# Output of a DFT surrogate for known or invented materials (not simulated directly)

VPt2Ni8 (space group No. 12); ML-r²SCAN; spin polarisation at the Fermi level: -55 %
LiMnF5 (space group Pmmn); ML-r²SCAN+U shifted to the HSE06 gap; RI at 589 nm (along c): 1.6
BaMnFeO5 (space group No. 14); ML-r²SCAN+U shifted to the HSE06 gap; direct absorption onset at α = 10 μm⁻¹: 2.9 eV
NaNdO2 (space group No. 166); ML-r²SCAN+rVV10; electron effective mass along c: 0.9 m0
Y4NiCBi (space group No. 63); ML-r²SCAN; imaginary part of the dielectric function at 633 nm: 13
Ga(010) coating on ZnWO4(010); ML-r²SCAN+rVV10; interfacial distance: 1.9 angstrom
Y2MgH4Ge3 (space group P-4m2); ML-r²SCAN; localized surface plasmon resonance quality factor −ε_1/ε_2 at 633 nm: 0.0
TiSiOF6 (space group P1); ML-r²SCAN+rVV10; atomic volume: 13 Å^3/atom
La6Mg5Sb (space group No. 65); ML-r²SCAN; atomization energy per atom with SOC: 3.2 eV per atom
Ag2Sb3I (space group No. 15); ML-r²SCAN+rVV10; elastic stiffness C44: 14 GPa
Ba6In6NiGe4Pt (space group No. 5); ML-r²SCAN; shear sound velocity: 1.8 km s⁻¹
RbVNiP2 (space group I-4m2); ML-r²SCAN; real dielectric function ε_1(633 nm): 6
Mg4Al4Zn12Pd3Au4 (space group No. 71); ML-r²SCAN; interband imaginary permittivity ε″ at 3 eV: 12
SrLa4Zn5 (space group No. 123); ML-r²SCAN; interband imaginary permittivity ε″ at 2 eV: 19
La12Ti4Mn2Al5Ag6Au3 (space group P-42m); ML-r²SCAN; cohesion energy: 4.0 eV per atom
CsIr4Si4 (space group Cmmm); ML-r²SCAN; reflectance (λ = 550 nm): 39 %